Estimated by a model fitted to DFT

1. wurtzite AlN, Mo_Al-Nb_Al pair: ML-HSE06 defect-pair binding energy for Mo_Al(0) + Nb_Al(0) → Mo_Al–Nb_Al(0) 0.94 eV
2. alpha-Al2O3 (space group R-3c), complex of a Na atom occupying an Al site and an extra, interstitial Cu atom: ML-HSE06 (remark: shallow levels aren't counted) location of ε(+2/+1) above the valence band edge 0.69 eV
3. bixbyite In2O3, F_O-Cl_i complex: ML-predicted HSE06 binding energy with pair and constituents neutral -0.25 eV
4. rhombohedral perovskite LaAlO3, 1NN complex of an empty La lattice site with a single Zn atom replacing La: estimated HSE06 binding energy of the +2 complex 0.93 eV
5. ceria (CeO2) (space group Fm-3m), Al occupying one Ce site with a single Cl atom replacing O as its nearest neighbour: estimated HSE06 binding energy of the complex formed via Al_Ce(-1) + Cl_O(+1) → Al_Ce–Cl_O(0) 1.32 eV
6. monoclinic ZrO2, Ba on Zr's site next to Ge on Zr's site: estimated HSE06 (remark: shallow levels aren't counted) position of the +1/0 level above the VBM 0.65 eV
7. zinc-blende InP, O occupying one P site directly beside one Ge atom in place of a host In atom: estimated HSE06 pair binding energy at total charge +1 0.32 eV
8. hexagonal La2O3, Sc on La's site next to Y on La's site: surrogate HSE06 (remark: shallow levels aren't counted) transition level above valence band (0/-1) 5.04 eV